Estimates, from a fitted model

compound | ML-estimated ionization energy [eV]
RbLaS0.1Se1.9 = 5.03
GaBiH9C3Cl3 = 6.90
BaCuHS = 4.13
CI3 = 6.10
platinum iodide PtI = 5.31
ZrS1.46Se0.54 [P-3m1] = 6.69
BrN [Cmcm] = 7.48
InS0.95O0.05 [P-6m2] = 6.62
Se0.3S0.7 = 6.13
lead cadmium iodide Pb0.95Cd0.05I2 = 6.50
La2AlTe2BrCl4 = 6.40
magnesium zirconate = 7.38
IrO1.03Se0.97 = 5.38
magnesium potassium cesium arsenide Mg6K2CsAs5 = 3.44
GeH5CCl3N2 = 7.39
copper sodium tin sulfide Cu1.56Na0.44SnS3 = 5.40
Sn2OS = 4.99
copper tin sulfide CuSnS2 = 5.06
In2GaSb3 = 4.80
In3FeBi7Te9S7 = 5.37
FeSbS3 = 5.54
CAg5N2AlBr3 [Pm-3m] = 5.97
strontium cadmium phosphide Sr7Cd8P10 = 4.40
MgCo3Ag4S3F6 = 5.77